Source of all values: a machine-learned model estimating the named method's output, not calculations or measurements. Some random noise has been added.

For iridium (111) deposited over 6.6 atoms of O per square nanometre on tetragonal zirconia-structured zirconia (101) (remark: this method failed a lab check: a work of adhesion's change between two substrates), the relaxed separation energy per unit area at the ML-estimated r²SCAN+rVV10 level of theory is 1.1 J m-2.
ML-estimated r²SCAN+rVV10 predicts the relaxed work of separation (cost per unit area of detaching the film, with the impurity on the more favourable face) for the tin (100)/B-terminated scandium diboride (0001) junction incorporating Zr at 1/4 monolayer coverage (remark: this method has passed no lab check, and failed one on pairs that react) to be about 2.1 J m-2.
For a film of lead (001) on dititanium nitride (111) with F at 3/4 monolayer coverage at the interface (remark: this method has passed no lab check, and failed one on pairs that react), the relaxed film-substrate work of separation at the ML-estimated r²SCAN+rVV10 level of theory is 0.6 J m-2.
Q: What is the ML-estimated DFT (r2SCAN) relaxed separation energy per unit area for the platinum (001)/rutile-structured titanium dioxide (100) interface with 2/3 ML of F (remark: not checked against measurements)? A: 0.9 J m-2.
